These notes report only estimates from a machine-learned model of what the named methods would give, not calculations or measurements. Some random noise has been added.

We consider a single Cr interstitial at the interface of Si(110) with an overlayer of Ti₂Pd (remark: an idealized interface), for which the estimated DFT-r2SCAN segregation energy (negative when the best interface site is more stable than a site inside the semiconductor) is -2.2 eV.
The estimated DFT-r2SCAN data give the segregation energy for a substitutional N atom at the SiGe(100) face beneath a layer of V₃B₂ (remark: an idealized interface) as -4.63 eV.
Modelling an extra Fe atom between lattice sites in the interfacial region of Nb₃Sn (relaxed from COD 1523423)/Si(100) (remark: an idealized interface) with estimated DFT-r2SCAN, one finds that the interface segregation energy (lowest-energy interface site minus semiconductor bulk site) is -2.7 eV.
When Ta₅B₆ on Si(110) with the Zn-on-Si substitution at the interface (remark: an idealized interface) is treated with estimated DFT-r2SCAN, the dopant segregation energy (best interface site relative to the semiconductor interior, negative if the interface is preferred) is about -1.8 eV.
Applied to Al substituting for Ge at the interface between Ru and Ge(100) (remark: an idealized interface), estimated DFT-r2SCAN gives the segregation energy (final minus initial energy as the dopant leaves the semiconductor interior for the best interface site) as about -1.74 eV.
Estimated segregation energy for a single C interstitial at the interface of Si(111) with an overlayer of ScPt (relaxed from COD 1523662) (remark: an idealized interface) (estimated DFT-r2SCAN): about -1.0 eV.
Our estimated DFT-r2SCAN estimate of the segregation energy per dopant atom for an interface between La₅Si₃ and Si(100) containing interstitial Hf (remark: an idealized interface) is about -2.0 eV.
Estimated dopant segregation energy (positive if the dopant prefers the semiconductor interior to every interface site) for a single Zn interstitial at the plane of contact between a-Lu₀.₈Nb₀.₂O₁.₇ and Ge(100) (remark: an idealized interface; a learned potential made the glass) (estimated DFT-r2SCAN): -2.6 eV.
If you need the segregation energy (best interface site versus semiconductor bulk, negative values favour pile-up) for a substitutional Mg atom at an interface site in the V₃Ge/SiGe(110) stack (remark: an idealized interface), estimated DFT-r2SCAN gives -1.53 eV.
For substitutional As on the Si site located at the Si(100)/Nb (bcc) boundary (remark: an idealized interface), we find the estimated DFT-r2SCAN dopant segregation energy to be about -0.43 eV.
Our estimated DFT-r2SCAN estimate of the dopant segregation energy (positive if the dopant prefers the semiconductor interior to every interface site) for one Zr atom in an interstitial position at the junction of Ti and Si(110) (remark: an idealized interface) is -2.70 eV.
